Machine-learning estimates, not calculations

- NZr (Fm-3m), vacancy-mediated aluminum diffusion on the nitrogen sublattice, rock-salt: ML-r²SCAN migration barrier 4.06 eV
- zinc-blende CSi, Au_C–C_Si complex: estimated HSE (remark: shallow levels aren't counted) (0/+1) defect level above the top of the valence band 0.82 eV
- bixbyite In2O3 (Ia-3), Te_O–Fe_i complex: ML-predicted HSE binding energy E_b (Te_O⁺⁴ + Fe_i⁺² -> (Te_O–Fe_i)⁺⁶, isolated defects minus complex) -1.74 eV
- hafnon (HfO4Si), Sr_Si–K_i complex: ML-predicted HSE binding energy E_b (Sr_Si⁰ + K_i⁺¹ -> (Sr_Si–K_i)⁺¹, isolated defects minus complex) 0.89 eV
- CdTe, migration of the bromine interstitial, -1 charge state: ML-predicted r²SCAN migration barrier 0.85 eV
- diamond cubic Si (Fd-3m), Pd on Si's site next to Pd on Si's site: ML-predicted HSE binding energy E_b (Pd_Si⁺¹ + Pd_Si⁺¹ -> (Pd_Si–Pd_Si)⁺², isolated defects minus complex) 0.89 eV
- TiO2 (I41/amd), Al migration by the interstitial mechanism, anatase, charge +1: ML-predicted r²SCAN migration barrier 1.41 eV
- MgO, C_O–Li_Mg complex: ML-predicted HSE (remark: shallow levels aren't counted) (-1/0) defect level above the top of the valence band 3.05 eV
- zinc-blende Si0.5Ge0.5, C_Ge–Ga_Si complex, atomically ordered alloy: estimated HSE binding energy E_b (neutral pair from neutral constituents, isolated defects minus complex) 0.35 eV
- GeO2 (P4_2/mnm), migration of the manganese interstitial, rutile, +2 charge state: ML-predicted r²SCAN migration barrier 0.5 eV
- AlAs, Re_Al–O_i complex: surrogate HSE binding energy E_b (Re_Al⁻¹ + O_i⁰ -> (Re_Al–O_i)⁻¹, isolated defects minus complex) 0.25 eV
- wurtzite AlN (P63mc), Ga on Al's site next to interstitial Cl: ML-predicted HSE (remark: shallow levels aren't counted) (0/+1) defect level above the top of the valence band 3.14 eV